Calculated results with some random noise added

Crystal & Space group & System & Theory & Result \\
\hline
wurtzite AlN & P63mc & Ti on Al's site next to Zr on Al's site & approximate DFT-HSE06 & binding energy (positive if they attract) (Fermi level at mid-gap) -0.25 eV \\
4H-silicon carbide & - & (V_C + P_Si) complex & approximate DFT-HSE06 & binding energy (positive if they attract) (between neutral defects) 1.78 eV \\
ordered Hf0.5Zr0.5O2 & Pc & (Si_Hf + N_O) complex, ordered alloy & approximate DFT-HSE06 & transition level above valence band (+2/-1) 2.09 eV \\
wurtzite zinc oxide & - & (V_O + Ga_Zn) complex & approximate DFT-HSE06 & binding energy (positive if they attract) (Fermi level at mid-gap) -1.27 eV \\